| formula | method | unrelaxed work of adhesion [J/m^2] |
|---|---|---|
| monolayer MoTe2 on Nb2CS2 | ML-r2SCAN+rVV10 | 0.36 |
| 1L-Bi2Se3/Ru (11-20) | ML-r2SCAN+rVV10 | 5.01 |